{"formula": "bilayer CdAlI4", "xc": "ML-r2SCAN+rVV10", "remark": "this method failed a lab check", "work of separation [J/m²]": 0.18}
{"formula": "bilayer Mn2NiSe4", "xc": "ML-r2SCAN+rVV10", "remark": "this method failed a lab check", "work of separation [J/m²]": 0.47}
{"formula": "bilayer MnSb2S4", "xc": "ML-r2SCAN+rVV10", "remark": "this method failed a lab check", "work of separation [J/m²]": 0.33}
{"formula": "bilayer AlGeTe", "xc": "ML-r2SCAN+rVV10", "remark": "this method failed a lab check", "work of separation [J/m²]": 0.24}